Machine-learning estimates:

Calculations on Sc3In3(NO3)2F16 (P-1) with ML-r2SCAN (remark: without LO-TO splitting) yield a top zone-centre optical mode of 1919 1/cm.

Calculations on Ga2SeTe2 (Cc, no. 9) with ML-r2SCAN+rVV10 (remark: without LO-TO splitting) yield a top zone-centre optical mode of 261 1/cm.

With ML-r2SCAN+U, we obtain for F7Ti2Tl (Cmmm, no. 65) (remark: without LO-TO splitting) a top zone-centre optical mode of 583 1/cm.

Calculations on Al5Ge3Mg3O23TaY3 (C2, no. 5) with ML-r2SCAN (remark: without LO-TO splitting) yield a top zone-centre optical mode of 820 1/cm.

Calculations on O7Ra3Zr2 (I4/mmm, no. 139) with ML-r2SCANh (remark: without LO-TO splitting) yield a top zone-centre optical mode of 624 1/cm.

Calculations on LiAu3ZrTe4 (P-43m) with ML-r2SCAN+rVV10 (remark: without LO-TO splitting) yield a top zone-centre optical mode of 276 1/cm.

Calculations on Cu2MgO4 (P2/c) with ML-r2SCAN (remark: without LO-TO splitting) yield a top zone-centre optical mode of 703 1/cm.

Calculations on F6InY (Fm-3m, no. 225) with ML-r2SCAN (remark: without LO-TO splitting) yield a top zone-centre optical mode of 603 1/cm.